# A fitted model's guesses for possibly hypothetical materials

Q: What does ML-hybrid DFT (HSE06) give for BiMgReO6 [I-4]?
A: The predicted VBM–CBM gap is 2.5 eV.

Q: What does ML-DFT (r2SCAN) give for KNaGdScS4 [P2/m]?
A: The m_h* is 1.0 m0.

Q: What does ML-r2SCAN+rVV10 give for single-layer MoSe2/NbC(100)?
A: The ideal work of separation (unrelaxed) is 0.7 J m⁻².

Task: estimate the ML-r2SCAN+rVV10 result for Fr2Sn3HgCl2F14 [C2/c].
Answer: m_h* 14 m0

Task: estimate the ML model of a dielectric-dependent hybrid + spin-orbit coupling result for the interface of PbZr0.75Ti0.25O3 with Ba0.5Pb0.5HfO3, pseudomorphic on CaZr0.5Ge0.5O3(001) (remark: this method failed a lab check).
Answer: conduction band step from PbZr0.75Ti0.25O3 to Ba0.5Pb0.5HfO3 0.4 eV

Task: estimate the ML-hybrid DFT (HSE06) result for KSc3Zr2N6 [C222_1].
Answer: predicted VBM–CBM gap 1.6 eV

Task: estimate the ML-r2SCAN+rVV10 result for a-AlTiHfOxNy (Al:Ti:Hf = 61:27:12, O:N = 77:23) (remark: a learned potential made the glass).
Answer: density 4.4 g/cm³

Q: What does ML-DFT (r2SCAN) give for Ag5Ga3Al2Se9Te [P2_1]?
A: The formation energy from the elements is -0.6 eV/atom.

Q: What does ML-DFT (r2SCAN) give for KCu2Bi6Te2As3 [Cmcm]?
A: The elastic shear modulus is 16 GPa.

Task: estimate the ML model of a dielectric-dependent hybrid + spin-orbit coupling result for the interface of β-Al0.5In0.5GaO3 with β-Al1.5Ga0.5O3, pseudomorphic on β-Al0.75In0.5Ga0.75O3(−201) (remark: this method failed a lab check).
Answer: valence band step from β-Al1.5Ga0.5O3 to β-Al0.5In0.5GaO3 0.7 eV

Task: estimate the ML-G0W0 with spin-orbit coupling result for SrAgAsS3 [Pmn21].
Answer: predicted VBM–CBM gap 2.7 eV

Q: What does an ML model of a dielectric-dependent hybrid + spin-orbit coupling give for the interface of Ba0.5Ca0.5Zr0.75Ge0.25O3 with BaSn0.5Ge0.5O3, pseudomorphic on KTa0.25Nb0.75O3(001) (remark: this method failed a lab check)?
A: The conduction band step from Ba0.5Ca0.5Zr0.75Ge0.25O3 to BaSn0.5Ge0.5O3 is -3.5 eV.

Q: What does ML-r2SCAN+rVV10 give for RbScAl4CSO5(010) surface [Cm]?
A: The IP is 4.9 eV.

Task: estimate the ML-r2SCAN+rVV10 with HSE06 band edges result for Fddd Sc2S3(001) on I-42d CuInSe2(101), fit 2.
Answer: valence band step from CuInSe2 to Sc2S3 -0.7 eV

Task: estimate the ML-r2SCAN+rVV10 result for Fm-3m HfN(100) on Pm-3m BaSnO3(110), fit 2 (remark: this method failed a lab check).
Answer: W_sep 3.0 J m⁻²

Q: What does ML-DFT (r2SCAN) give for the a-ZrO2/BiRe interface (remark: a learned potential made the glass; this method failed a lab check)?
A: The effective work function of the metal on the dielectric is 4.3 eV.